Estimated by a model fitted to DFT

Calculations on a Mg2NF (101)/AgAlSe2 (110) stack with ML-r2SCAN+rVV10 yield a work of separation of 1.4 J/m². With ML-r2SCAN+rVV10, we obtain for a ZnSe (110)/CoCr2O4 (110) stack a work of separation of 1.12 J/m². With ML-r2SCAN+rVV10, we obtain for a Ti4O5 (100)/AgInTe2 (001) stack (remark: this method failed a lab check: work of separation) a work of separation of 1.74 J/m². With ML-r2SCAN+rVV10, we obtain for a Zr (10-10)/Nb5B6 (010) stack a work of separation of 4.72 J/m². Calculations on a SrSb2O6 (10-11)/BaCu4S3 (010) stack with ML-r2SCAN+rVV10 yield a work of separation of 0.88 J/m². Calculations on Hf(0001) on WB(112) (α-MoB structure) with ML-r2SCAN+rVV10 (remark: this method has passed no lab check, and failed one on pairs that react) yield a work of separation of 4.76 J/m². With ML-r2SCAN+rVV10, we obtain for an In (101)/NbP (101) stack a work of separation of 2.05 J/m². With ML-r2SCAN+rVV10, we obtain for a Pt6Si5 (001)/hexagonal Co (10-10) stack a work of separation of 4.27 J/m². With ML-r2SCAN+rVV10, we obtain for Im-3m V(110) on I41/amd Mo2N(001) a work of separation of 4.97 J/m². Calculations on a ScAlO3 (100)/MgWO4 (110) stack with ML-r2SCAN+rVV10 yield a work of separation of 1.58 J/m². With ML-r2SCAN+rVV10, we obtain for P213 RhSi(110) on F-43m GaP(110) (remark: this method failed a lab check: work of separation) a work of separation of 1.39 J/m². Calculations on a PdAs2 (110)/WN (10-12) stack with ML-r2SCAN+rVV10 yield a work of separation of 3.22 J/m². Calculations on Pnma YF3(010) on R-3m RbPrSe2(10-14) with ML-r2SCAN+rVV10 yield a work of separation of 0.48 J/m². Calculations on a Co2B (101)/Ca (111) stack with ML-r2SCAN+rVV10 yield a work of separation of 2.69 J/m². With ML-r2SCAN+rVV10, we obtain for a KLaS2 (10-14)/GaO2H (100) stack a work of separation of 0.66 J/m². Calculations on a Cu2O (110)/CsAu (110) stack with ML-r2SCAN+rVV10 yield a work of separation of 1.52 J/m².